Estimates for ideal, clean interfaces

Compound & Functional & Remark & Work of separation [J/m²] \\
\hline
orthorhombic Cu$_{3}$Sn (001) grown on cubic CaO (100) & ML-predicted r2SCAN+rVV10 & this method failed a lab check: work of separation & 0.66 \\